{"formula": "LaSe3", "sg": "P-421m", "case": "(100) surface", "xc": "ML-r2SCAN+rVV10", "tensile surface stress averaged over directions [N/m]": 0.55}
{"formula": "tetragonal Ir₃Mn", "sg": "I4/mmm, #139", "xc": "ML-r2SCAN", "formation energy with spin-orbit coupling [eV/atom]": -0.22}
{"formula": "monoclinic W₂ZrO₈", "sg": "C2/m, #12", "xc": "ML-r2SCAN+rVV10 shifted to the HSE06 gap", "onset of direct absorption at 1 per μm [eV]": 5.06}
{"formula": "rhombohedral Sr₂AsI", "sg": "R3̄m, #166", "xc": "ML-r2SCAN with spin–orbit coupling", "valence spin splitting [meV]": 0.00}
{"formula": "monoclinic Na₂GeSi₆O₁₅", "sg": "Cc, #9", "xc": "ML-r2SCAN with spin–orbit coupling", "conduction spin splitting [meV]": 0.0}
{"formula": "tetragonal NiTi₂GeSi", "sg": "P4/mmm, #123", "xc": "ML-r2SCAN", "spin polarisation of current [%]": -1}
{"formula": "orthorhombic Rh₅VZr₆", "sg": "Immm, #71", "xc": "ML-r2SCAN", "spin polarisation at Fermi level [%]": 2}
{"formula": "Sr2OSe", "sg": "R-3m", "xc": "ML-r2SCAN+rVV10", "Young's modulus [GPa]": 92}
{"formula": "orthorhombic CuRhY₂As₂", "sg": "Pmmn, #59", "xc": "ML-r2SCAN", "formation energy with spin-orbit coupling [eV/atom]": -1.16}
{"formula": "InGeTe3", "sg": "R-3", "case": "Hf on Te's site, in the growth that favours it most", "xc": "ML-r2SCAN+rVV10 with HSE06 band edges", "remark": "further charges may be stable", "formation energy with Fermi level at valence band top (charge -1) [eV]": 4.38}
{"formula": "Cr2Ni9Rh", "sg": "P4/mmm", "xc": "ML-r2SCAN", "resistivity times mean free path along worst axis [×10⁻¹⁶ Ω m²]": 14.9}
{"formula": "monoclinic Ca₁₈Sr₁₂As₅P₁₀N₅", "sg": "P2₁/c, #14", "xc": "ML-r2SCAN", "elastic constant (C12) [GPa]": 28}